A fitted model's guesses for known or invented materials (not simulated directly):

a-Ni₀.₈₉Ti₀.₀₇B₀.₀₄
functional: ML-r²SCAN
remark: a learned potential made the glass
per-atom formation energy: 0.0 eV atom⁻¹

tetragonal PW₅O₁₈(NO₂) in #130
functional: ML-r2SCAN+U
formation energy per atom: -1.9 eV atom⁻¹

chalcopyrite lithium gallium selenide
functional: ML-r²SCAN
α_V/3 at 300 K: 11 ×10⁻⁶ K⁻¹

non-crystalline Ge₀.₅₆Sb₀.₁₄Te₀.₀₈S₀.₂₂
functional: ML-r2SCAN+rVV10
remark: a learned potential made the glass
density (d): 4.8 g/cm3

tetragonal SrPt₂Ga₂(111) surface in #129
functional: ML-r²SCAN
work function φ: 3.6 eV

BaMgGe in P4/nmm, neutral Ba vacancy, Ba-rich
functional: ML-r²SCAN
formation enthalpy: 2.4 eV

crystalline OsTaC₂ electrode on a-ZrO₂
functional: ML-r²SCAN
remark: a learned potential made the glass; this method failed a lab check
eWF: 4.1 eV

hexagonal CaPt₂ in #194
functional: ML-r²SCAN
formation energy per atom: -1.0 eV atom⁻¹

hexagonal TiNbGaN(202̄1) surface in #187
functional: ML-r²SCAN
E_surf: 1.9 J/m²

In₀.₃₇₅Ga₀.₆₂₅As₀.₈₇₅Sb₀.₁₂₅/AlAs₁₋ₓSbₓ (x = 0.0625) heterojunction on InP₀.₉₃₇₅Sb₀.₀₆₂₅(001)
functional: ML-HSE06 + spin-orbit coupling
remark: this method failed a lab check
conduction band offset of AlAs₀.₉₃₇₅Sb₀.₀₆₂₅ with respect to In₀.₃₇₅Ga₀.₆₂₅As₀.₈₇₅Sb₀.₁₂₅: 0.6 eV

PtSi electrode on a-ZrO₂
functional: ML-r²SCAN
remark: a learned potential made the glass
unrelaxed work of separation: 1.9 J/m²

tetragonal Mg₅TeSe₄ in #87
functional: ML-HSE06
estimated band gap: 2.2 eV

triclinic C₂S₇Cl₆ in #2
functional: ML-r2SCAN+rVV10
formation energy per atom: -0.2 eV atom⁻¹

tetragonal Ra₃CaF₈ in #139, at a temperature of 300 K
functional: ML-r²SCAN
k_L (no isotope scattering): 2.6 W/m-K

orthorhombic GeMo₂N₄ in #43
functional: ML-r²SCAN
estimated band gap: 0.0 eV

rhombohedral TcTiP₆ in #146
functional: ML-HSE06
estimated band gap: 0.0 eV